Properties predicted by machine learning for possibly hypothetical materials (not simulated directly):

At the ML-HSE06 hybrid DFT level, amorphous As31Te61Se8 (remark: a learned potential made the glass) shows an estimated bandgap without tail states of 1.3 eV.